Estimated by a model fitted to DFT

We ran surrogate HSE06 on the Ca_In-V_O complex in bixbyite In2O3 and found that its E_B (neutral) is 2.93 eV. We ran estimated HSE06 on one K atom in an interstitial position in the first coordination shell of substitutional Ga on the Ca site in fluorite CaF2 and found that its binding energy in the neutral charge state is 3.25 eV. We ran ML-estimated HSE06 hybrid DFT on a defect pair of a Be-on-C substitution and a vanadium-on-Si substitution in 4H-silicon carbide and found that its complex binding energy (energy cost of separating the pair) for Be_C^0 + vanadium_Si^+ → (Be_C-vanadium_Si)^+ is 1.2 eV. When lithium substituting for gallium beside hafnium on the gallium site in wurtzite GaN is calculated with ML-predicted HSE06, the charge-neutral pair binding energy is 3.36 eV. We ran ML-predicted HSE06 on substitutional Zr on the Ga site adjacent to W on the In sublattice in In0.5Ga0.5As, with In and Ga in alternate (001) planes (the real alloy is mostly random) and found that its binding energy when E_F lies at the conduction band's bottom is -0.09 eV. When W on the Ga sublattice directly beside a single S atom replacing P in zinc-blende GaP is calculated with estimated HSE06, the energy lowering upon pairing, S_P(+1) + W_Ga(-1) → S_P–W_Ga(0) is 0.93 eV. We ran ML-predicted HSE06 on a complex of beryllium substituting for molybdenum and tellurium substituting for sulfur in 2H-MoS2 and found that its energy released by the reaction Be_Mo(-1) + Te_S(0) → Be_Mo–Te_S(-1) is 0.86 eV. When the B_In-Be_Zn complex in crystalline InGaZnO4, with Ga and Zn ordered in rows is calculated with surrogate HSE06, the binding energy with the Fermi level at the valence band's top is 0.06 eV. When Lu at a site normally held by Al immediately neighbouring one Cr atom in an interstitial position in wurtzite AlN is calculated with ML-predicted HSE06, the energy gain upon Lu_Al(0) + Cr_i(+1) → Lu_Al–Cr_i(+1) is 0.33 eV. When Sn on W's site next to interstitial H in 2H-WS2 (P63/mmc) is calculated with estimated HSE06, the complex binding energy, Sn_W(-2) + H_i(+1) → Sn_W–H_i(-1) is 1.53 eV. We ran surrogate HSE06 on the Mo_Si-Te_N pair in sinoite (Si2N2O) and found that its complex binding energy for total charge -1 is 2.11 eV. We ran ML-estimated HSE06 on Mo on the Ga sublattice in the first coordination shell of interstitial Cu in β-Ga2O3 and found that its binding energy with pair and constituents neutral is 0.29 eV. We ran ML-estimated HSE06 on As on Si's site next to interstitial N in SiGe, ordered as zinc blende (the real alloy is random) and found that its binding energy with pair and constituents neutral is 1.1 eV. When the Cu_Sn-Li_i complex in rutile SnO2 (P42/mnm) is calculated with ML-HSE06, the binding energy of the pair in charge state +1 is 0.6 eV. When a nearest-neighbor pair of interstitial nitrogen and yttrium in place of one gallium atom in zinc-blende GaAs is calculated with surrogate HSE06, the pair binding energy at total charge -1 is 0.39 eV. We ran ML-estimated HSE06 on an empty Al lattice site directly beside a vacancy left by a missing Al atom in theta-Al2O3 and found that its binding energy of the pair in charge state +2 is 0.38 eV.